Surrogate-model predictions

hexagonal Ta₂GaC (0001)/monoclinic TaSb₂ (001) interface
functional: estimated r2SCAN+rVV10
separation work: 4.3 J/m²

rhombohedral Sr₂NBr (0001)/monoclinic BiO₂ (111) interface
functional: estimated r2SCAN+rVV10
separation work: 0.8 J/m²

hexagonal V₂AlC (0001)/cubic AuZn (111) interface
functional: estimated r2SCAN+rVV10
separation work: 3.8 J/m²

Fm-3m Co2FeAl(111) on R-3m Sr2NBr(0001)
functional: estimated r2SCAN+rVV10
remark: this method failed a lab check: work of separation
separation work: 0.5 J/m²

Fm-3m ScS(100) on P4/nmm BaHfN2(001)
functional: estimated r2SCAN+rVV10
remark: this method failed a lab check: work of separation
separation work: 0.5 J/m²

Pm-3m LaPd3(100) on Fm-3m PbSe(100)
functional: estimated r2SCAN+rVV10
remark: this method failed a lab check: work of separation
separation work: 1.7 J/m²

Pm-3m TiIr3(110) on Pm-3n V3Si(110)
functional: estimated r2SCAN+rVV10
separation work: 7.1 J/m²

tetragonal Zr₃GeO₈ (101)/monoclinic Ta₂O₅ (100) interface
functional: estimated r2SCAN+rVV10
separation work: 1.7 J/m²

Fm-3m Li2Te(111) on C2/c NdNbO4(22-1)
functional: estimated r2SCAN+rVV10
separation work: 0.7 J/m²

cubic DyH₂ (111)/orthorhombic Ca₃AsN (100) interface
functional: estimated r2SCAN+rVV10
remark: this method failed a lab check: work of separation
separation work: 0.8 J/m²

CoAl (110)/β-gallia-structured Ga₂O₃ (010)
functional: estimated r2SCAN+rVV10
remark: this method failed a lab check: a work of adhesion's change between two substrates
ideal work of separation (W_sep): 2.6 J/m²

fcc Au (110)/orthorhombic CaAg (111) interface
functional: estimated r2SCAN+rVV10
separation work: 2.4 J/m²

cubic RhSi (110)/cubic Li₂S (110) interface
functional: estimated r2SCAN+rVV10
remark: this method failed a lab check: work of separation
separation work: 0.8 J/m²

hexagonal TaSi₂ (0001)/tetragonal Na₂HgO₂ (110) interface
functional: estimated r2SCAN+rVV10
remark: this method failed a lab check: work of separation
separation work: 2.3 J/m²

Fm-3m DyH2(110) on I4/mcm SrS2(001)
functional: estimated r2SCAN+rVV10
remark: this method failed a lab check: work of separation
separation work: 1.7 J/m²

cubic ScN (100)/CaFe2O4-type SrIn₂O₄ (001) interface
functional: estimated r2SCAN+rVV10
separation work: 2.2 J/m²

cubic ZnGa₂O₄ (110)/rhombohedral NaHoS₂ (101̄4) interface
functional: estimated r2SCAN+rVV10
separation work: 1 J/m²

RuAl (110)/GaN (112̄0)
functional: estimated r2SCAN+rVV10
remark: this method failed its lab check
ideal work of separation (W_sep): 2.4 J/m²

bcc W (110)/cubic HfB₁₂ (100) interface
functional: estimated r2SCAN+rVV10
separation work: 5.3 J/m²

orthorhombic Zn₂SnO₄ (100) [spinel (110)]/cubic MgRh₂O₄ (110) interface
functional: estimated r2SCAN+rVV10
separation work: 3.8 J/m²

P42/mnm MnO2(100) on I-42m Cu2HgSiTe4(001)
functional: estimated r2SCAN+rVV10
separation work: 0.7 J/m²

La (111)/baddeleyite-structured ZrO₂ (1̄11)
functional: estimated r2SCAN+rVV10
remark: this method failed a lab check: a work of adhesion's change between two substrates
ideal work of separation (W_sep): 1.5 J/m²

trigonal Co₂AlSi₂ (0001)/orthorhombic YCuS₂ (100) interface
functional: estimated r2SCAN+rVV10
remark: this method failed a lab check: work of separation
separation work: 0.8 J/m²

cubic AcH₂ (111)/cubic InAs (110) interface
functional: estimated r2SCAN+rVV10
remark: this method failed a lab check: work of separation
separation work: 1.2 J/m²

CuAu (101)/Ni₂Si (101)
functional: estimated r2SCAN+rVV10
remark: this method has passed no lab check, and failed one on pairs that react
ideal work of separation (W_sep): 3 J/m²

cubic CoGa (110)/trigonal CaZn₂As₂ (0001) interface
functional: estimated r2SCAN+rVV10
remark: this method failed a lab check: work of separation
separation work: 1.4 J/m²

Fm-3m LaMg3(111) on P-3m1 ZrTe2(0001)
functional: estimated r2SCAN+rVV10
separation work: 1.4 J/m²

hexagonal TaSi₂ (0001)/hexagonal Zr₅Ge₃ (0001) interface
functional: estimated r2SCAN+rVV10
separation work: 3.6 J/m²

cubic Ir (111)/layered antiperovskite Na₄OI₂ (001) interface
functional: estimated r2SCAN+rVV10
remark: this method failed a lab check: work of separation
separation work: 0.6 J/m²

hexagonal NiAs (101̄1)/orthorhombic ZrPtGe (001) interface
functional: estimated r2SCAN+rVV10
separation work: 2.7 J/m²

Fm-3m NbN(100) on P6/mmm YCo5(11-21)
functional: estimated r2SCAN+rVV10
separation work: 3.1 J/m²

cubic PbSe (110)/chalcopyrite CuInTe₂ (110) interface
functional: estimated r2SCAN+rVV10
separation work: 0.8 J/m²